Estimates, from a fitted model

Columns: ML-estimated energy gap [eV]; ML-estimated high-frequency relative permittivity; ML-estimated volume per atom [Å³ per atom]; ML-estimated melting point T_m [kelvins]; ML-estimated elastic modulus E [GPa]
Ba3La2(PS4)4 | 3.6, 4.92, 25.3, 1318, 43.6
Li2HgH4Se2O2 (Cccm, no. 66) | 2.4, 3.94, 14.40, 667, 28.7
Rb2InAgBr6 | 2.4, 3.74, 32.9, 780, 24.8
In3Ag4Bi3Sb2Se8 | 0.8, 13.7, 26.3, 875, 39.0
SnZr0.57Ti0.43S3 | 1.1, 9.6, 22.5, 1182, 48.3
DyAl4Ga2HO10 | 5.9, 3.19, 10.16, 1724, 215
Hg3AsS3.76N0.24Br | 2.4, 6.6, 24.5, 781, 36.1
Mg2Si3Ge2N8 | 4.8, 4.11, 11.28, 1852, 265
CaSbNO2 | 2.8, 4.46, 15.56, 1258, 80
Hf0.32Ti0.68Se2 | 0.17, 14.1, 22.6, 1426, 56
V2Mo2O9 | 1.4, 4.61, 13.08, 1284, 82
Ba3Lu6Bi2Te15 | 0.8, 10.8, 33.4, 1490, 55
CdZn4S0.75Se0.25Te4 | 2.0, 6.9, 27.4, 1384, 60
K1.98Cs0.02Pb3C3O9F2 | 4.3, 3.44, 14.82, 1060, 55
Cs2ZnSn3O8 | 3.7, 3.24, 16.87, 1539, 88
Fe2BP2.94As0.06O12 | 3.5, 3.18, 11.49, 1219, 113
Cd0.9In0.1Se | 1.8, 6.3, 28.0, 1366, 41.3
AuBaRbS3 | 2.2, 4.85, 29.0, 1089, 30.2
CdS2O7 | 6.0, 2.57, 13.74, 825, 43.0
EuGa1.6Al0.4Te4 | 1.2, 8.2, 32.1, 1133, 39.8
Cu2.82Br0.18N | 1.4, 8.6, 13.75, 1266, 88
Ce3Si2S7.25O0.75Cl | 2.8, 4.86, 22.7, 1596, 71
ScZn2TaO6 | 4.3, 4.26, 11.25, 1933, 208
In2Bi3Se6.72S0.28I | 1.2, 11.9, 28.4, 1021, 39.8
Cs2AgBiBr0.7I5.3 | 2.0, 5.5, 42.4, 799, 20.9
Ir0.6164Rh0.0536S2 | 1.5, 12.3, 16.61, 1440, 192
Ag7ClF4N | 2.0, 4.16, 16.09, 786, 33.2
Ba1.312Sr0.5H2.618Br | 3.1, 4.04, 20.8, 1123, 49.6
Pr2AgVO6 | 2.3, 4.79, 14.02, 1597, 104
CsTbZn0.06Cd0.94Se3 | 2.5, 5.2, 31.1, 1421, 37.3
Ce1.99Pr0.01O3 | 2.5, 4.25, 16.13, 2514, 137
La1.98Nd0.02ZrS5 | 1.9, 8.3, 21.7, 1909, 98